Formula & Method & Density [g/cm3] \\
\hline
melt-quenched amorphous As-Te-Ge-Se (41 at.% Te, 11 at.% Ge and 5 at.% Se, balance As) & an ML model of a learned potential & 5.1 \\
melt-quenched amorphous Te-Sb-S (17 at.% Sb and 5 at.% S, balance Te) & an ML model of a learned potential & 5.9 \\
melt-quenched amorphous silicon titanium scandium oxide (Si0.45Ti0.38Sc0.17O1.915) & an ML model of a learned potential & 3.1 \\
melt-quenched amorphous SiScON (36.77 at.% Si, 0.75 at.% Sc, 38.11 at.% O and 24.37 at.% N) & an ML model of a learned potential & 2.6 \\
melt-quenched amorphous As-Sb-S-Ge (22 at.% Sb, 13 at.% S and 10 at.% Ge, balance As) & an ML model of a learned potential & 4.9 \\
melt-quenched amorphous magnesium silicon titanium oxide (Mg0.61Si0.33Ti0.06O1.39) & an ML model of a learned potential & 2.8 \\
melt-quenched amorphous Te-Sb-S-Ge-As (26 at.% Sb, 23 at.% S, 14 at.% Ge and 9 at.% As, balance Te) & an ML model of a learned potential & 5.0 \\
melt-quenched amorphous Te-Ge-As (35 at.% Ge and 11 at.% As, balance Te) & an ML model of a learned potential & 5.3 \\
melt-quenched amorphous Sb-S-Ga-Se (23 at.% S, 20 at.% Ga and 11 at.% Se, balance Sb) & an ML model of a learned potential & 5.1 \\
melt-quenched amorphous Ge-Sc-O (cation ratio Ge:Sc = 93:7) & an ML model of a learned potential & 3.2 \\
melt-quenched amorphous Se-Sb-Ge-Ga (15 at.% Sb, 13 at.% Ge and 10 at.% Ga, balance Se) & an ML model of a learned potential & 4.7 \\
melt-quenched amorphous S-As-Si (17 at.% As and 10 at.% Si, balance S) & an ML model of a learned potential & 2.2 \\